Predictions of a model fitted to DFT for materials that may not exist (not simulated directly).

## amorphous Si86Zr14 oxynitride with 39% N
ML-r²SCAN+rVV10 results
remark: a learned potential made the glass
dens.: 3.04 g cm⁻³